1. RbGdTe2 (R-3m): ML-HSE06 estimated VBM–CBM gap 2.02 eV
2. cubic Ge$_{15}$O$_{32}$Si (Im-3m): ML-G0W0 with spin-orbit coupling estimated VBM–CBM gap 4.52 eV
3. hexagonal N$_{4}$Sc$_{2}$WZn (P6$_{3}$/mmc): ML-HSE06 estimated VBM–CBM gap 0.88 eV
4. tetragonal Al$_{7}$Ga$_{5}$Ge$_{2}$P$_{16}$Zn$_{2}$ (I-4): ML-HSE06 estimated VBM–CBM gap 2.04 eV